| Compound | Space group | Case | Functional | Remark | Change in net magnetisation [μ_B] |
|---|---|---|---|---|---|
| AcCu2Ge2 | I4/mmm | neutral Ac vacancy, Ac-rich | ML-r²SCAN | - | 0.00 |
| Y2Pt8Au | C2/m | neutral Y vacancy, Y-rich | ML-r²SCAN | - | 0.00 |
| Sc₂ZnS₄ | No. 74 | neutral missing scandium atom (VSc), μ_Sc at the Sc-rich limit | ML-r²SCAN+rVV10 | - | 1.03 |
| V₄BaO₁₀ | No. 25 | neutral missing vanadium atom (Va_{V}), μ_V at the V-rich limit | ML-r²SCAN+U | - | 1.06 |
| BiSrBa₂O₆ | No. 14 | neutral missing oxygen atom (VO), μ_O at the O-rich limit | ML-r²SCAN | - | -0.32 |
| WYC₂ | No. 62 | neutral missing carbon atom (VC), μ_C at the C-rich limit | ML-r²SCAN | - | 0.00 |
| AlPt | No. 164 | neutral missing platinum atom (VPt), μ_Pt at the Pt-rich limit | ML-r²SCAN | - | 0.00 |
| TiTa3Fe4 | Pm-3m | neutral Ta vacancy, Ta-rich | ML-r²SCAN | - | -1.58 |
| IrTaO4 | I41md | neutral O vacancy, O-rich | ML-r²SCAN | - | 0.01 |
| AlAu₇ | No. 225 | neutral missing gold atom (VAu), μ_Au at the Au-rich limit | ML-r²SCAN | - | 0.01 |
| strontium metaniobate | No. 55 | neutral missing niobium atom (VNb), μ_Nb at the Nb-rich limit | ML-r²SCAN | - | 1.04 |
| YIr₃Mg₂ | No. 164 | neutral missing magnesium atom (VMg), μ_Mg at the Mg-rich limit | ML-r²SCAN | - | 0.00 |
| InAgHf₄ | No. 194 | neutral missing silver atom (VAg), μ_Ag at the Ag-rich limit | ML-r²SCAN | - | 0.00 |
| BiCoRu | No. 62 | neutral missing ruthenium atom (VRu), μ_Ru at the Ru-rich limit | ML-r²SCAN | - | -0.14 |
| CuSi₂Ge₃ | No. 44 | neutral missing copper atom (VCu), μ_Cu at the Cu-rich limit | ML-r²SCAN | - | 0.00 |
| WBaRaO₅ | No. 12 | neutral missing oxygen atom (VO), μ_O at the O-rich limit | ML-r²SCAN | - | 0.00 |
| Gd2Pu2Mn9As6O32 | P3 | neutral Mn vacancy, Mn-rich | ML-r²SCAN+U | - | -3.88 |
| Gd₈PbO₁₃ | No. 11 | neutral missing gadolinium atom (VGd), μ_Gd at the Gd-rich limit | ML-r²SCAN | - | 4.63 |
| C₁₄H₁₃N₅OSc | No. 2 | neutral missing nitrogen atom (VN), μ_N at the N-rich limit | ML-r²SCAN+rVV10 | - | 0.91 |
| MgCa₅N | No. 71 | neutral missing magnesium atom (VMg), μ_Mg at the Mg-rich limit | ML-r²SCAN | - | 0.00 |
| CoGaWO6 | P42nm | neutral W vacancy, W-rich | ML-r²SCAN+U | - | 0.93 |
| TaCsS₃ | No. 2 | neutral missing cesium atom (VCs), μ_Cs at the Cs-rich limit | ML-r²SCAN+rVV10 | - | 0.89 |
| zinc germanium nitride | No. 33 | neutral missing nitrogen atom (VN), μ_N at the N-rich limit | ML-r²SCAN | - | 1.04 |
| TiGa3Si2 | I4/mmm | neutral Si vacancy, Si-rich | ML-r²SCAN | - | -0.01 |
| Ru₅Fe₉AlBe₂Hf₁₂ | No. 10 | neutral missing aluminum atom (VAl), μ_Al at the Al-rich limit | ML-r²SCAN | - | 0.00 |
| Th7Fe3 | P63mc | neutral Fe vacancy, Fe-rich | ML-r²SCAN | - | 0.46 |
| PdAl₅Mg₁₂ | No. 150 | neutral missing aluminum atom (VAl), μ_Al at the Al-rich limit | ML-r²SCAN | - | -0.01 |
| NaNdMnWO6 | P21 | neutral O vacancy, O-rich | ML-r²SCAN+rVV10 | 4f moments left out | 0.01 |
| RuIrSr₃O₆ | No. 15 | neutral missing strontium atom (VSr), μ_Sr at the Sr-rich limit | ML-r²SCAN+U | - | 0.63 |
| Sb₃Bi₂Se₂ | No. 12 | neutral missing antimony atom (VSb), μ_Sb at the Sb-rich limit | ML-r²SCAN | - | 0.01 |
| GaMo₂N | No. 194 | neutral missing gallium atom (VGa), μ_Ga at the Ga-rich limit | ML-r²SCAN | - | 0.00 |
| PAsF₁₀ | No. 2 | neutral missing fluorine atom (VF), μ_F at the F-rich limit | ML-r²SCAN+rVV10 | - | 0.96 |